crystal, space group, theory, remark, predicted energy gap [eV]
Cs₃YB₂O₆, "P3̄m1, #164", ML-r²SCAN, -, 3.50
VInZnO₄F₂, "C2, #5", ML-r2SCAN0, -, 5.64
DyRh2Al10, P63/m, ML-r²SCAN, 4f levels left out, 0.00
In₅ZrY₄, "P4/mmm, #123", ML-r²SCAN, -, 0.00
Sc₂SiTe, "R3̄m, #166", ML-LDA, -, 0.00
MnNa₂Se₂S, "C2/m, #12", ML-r²SCAN, -, 0.42
Ga₄SrBa, "Immm, #71", ML-r²SCAN, -, 0.00
Cu8Cd3ZrSb4Te8S8, Imm2, ML-r2SCAN+rVV10, -, 0.31
Ba3Gd6UAl2O18, P-3m1, ML-r²SCAN, -, 1.81
Ca6MgPd2, Cm, ML-r²SCAN, -, 0.00
WCo₂Ba₃O₉, "P1, #1", ML-r2SCAN+U, -, 1.39
Pd₃Mo₈Ni₄V₂, "P4/mmm, #123", ML-r²SCAN, -, 0.00
GaNb₄, "C2/m, #12", ML-r²SCAN, -, 0.00
Pt₁₄AgIn₁₄Cd₃Ba₇, "R3m, #160", ML-r²SCAN, -, 0.00
Zr₄Ca₃O₄, "P3̄m1, #164", ML-r²SCAN, -, 0.00
GaIn₄Ca₅, "P4/mmm, #123", ML-r²SCAN, -, 0.00
C19H13NO, P-1, ML-r2SCAN+rVV10, -, 2.29
Mg₂Sc₈N₉, "R3̄m, #166", ML-r²SCAN, -, 0.00
NiEuLiF₆, "P3̄1c, #163", ML-r2SCAN+U, -, 0.74
AlFeSc₂, "P4/mmm, #123", ML-r²SCAN, -, 0.00
SnPb₂Zr₄Hf₂N₄, "R3m, #160", ML-r²SCAN, -, 0.00
MgSi₃, "R3̄m, #166", ML-r²SCAN, -, 0.00
OsNiTa, "Pnma, #62", ML-r²SCAN, -, 0.00
LaCS₃F, "P6̄2c, #190", ML-r²SCAN, -, 2.36